Estimates, from a fitted model

# ML-estimated thermal conductivity [W m⁻¹ K⁻¹]; ML-estimated melting point [K]; ML-estimated enthalpy of formation from the elements [eV per atom]; ML-estimated atomic volume [Å³]
CrOF: 8.3 1841 -2.7 10.75
HgSbS: 1.16 711 -0.20 25.7
Y3AlSe6: 1.19 1561 -1.9 25.7
Cu0.95Ag0.05I: 1.10 851 -0.34 28.3
PbFBr0.2I0.8: 0.53 768 -1.5 25.6
Rb2AgBiTeSe6: 0.386 813 -0.55 30.7
BaSnS3: 1.02 1295 -1.4 24.7
Nd3SnAgSe7: 0.70 1447 -1.5 25.4
EuZn2Bi2: 2.30 1060 -0.47 28.4
Na3S2F15: 1.39 343 -2.3 13.64
GaGeSe3: 1.88 979 -0.54 24.2
SrBiEr: 2.61 1851 -0.8 32.3
La3Fe5O12: 4.32 1795 -2.6 12.91
NdFeSb2: 6.8 1547 -0.68 23.3
NaTlI2: 0.369 699 -1.0 37.2
Nb1.128Se1.94S0.06: 2.06 1579 -1.0 20.9
Li2SmScF8: 3.39 1089 -4.0 11.95
CaNiO2: 9.9 2080 -2.2 11.53
RbInBrF9: 0.79 538 -1.8 16.36
KTa0.29Nb0.71O3: 4.08 1724 -2.8 13.15
InVFe2: 14.8 1562 -0.05 13.55
Ca0.9Ba0.1Cl2: 1.62 1007 -2.8 27.4
InAs0.85P0.15: 10.1 1158 -0.31 27.5
Ce3SbS2O4: 1.91 2033 -3.0 18.51